ML estimates.

The (111) surface of Ni2PtAu (space group P4/nmm) was studied in ML-r2SCAN, where its work function Φ equals 4.93 eV. A substitutional phosphorus impurity at the nitrogen site in silicon nitride (space group P31c, trigonal) was studied in ML-r²SCAN with HSE06 band edges (remark: further charges may be stable), where its acceptor level (0/−1) above E_v equals 5.14 eV. NiSeO3 (space group Pnma) was studied in ML-r2SCAN, where its low-frequency dielectric constant equals 10.5. a-Si0.91Sr0.09O1.057N0.569 was studied in an ML model of a learned potential, where its mass density equals 2.77 g/cm3.